Approximate values from a learned model for possibly hypothetical materials (not calculations)

La0.5Bi0.5Al0.75Sc0.25O3/NaTa0.75Nb0.25O3 on La0.5Bi0.5Al0.75Sc0.25O3(001) by an ML model of a dielectric-dependent hybrid+SOC (remark: this method failed a lab check) → E_c(NaTa0.75Nb0.25O3) - E_c(La0.5Bi0.5Al0.75Sc0.25O3) -0.53 eV
interface of SrSn0.25Ti0.75O3 with LaSc0.25Lu0.75O3 (substrate: BaSn0.5Ti0.5O3(001)) by an ML model of a dielectric-dependent hybrid+SOC (remark: this method failed a lab check) → E_c(LaSc0.25Lu0.75O3) - E_c(SrSn0.25Ti0.75O3) 3.13 eV
interface of BiAlO3 with LaGaO3 (substrate: Na0.5Ag0.5SbO3(001)) by an ML model of a dielectric-dependent hybrid+SOC (remark: this method failed a lab check) → E_c(LaGaO3) - E_c(BiAlO3) 2.14 eV
β-AlIn0.5Ga0.5O3/β-Al0.75In0.5Ga0.75O3 on β-Ga2O3(001) by an ML model of a dielectric-dependent hybrid+SOC (remark: this method failed a lab check) → E_c(β-Al0.75In0.5Ga0.75O3) - E_c(β-AlIn0.5Ga0.5O3) -0.07 eV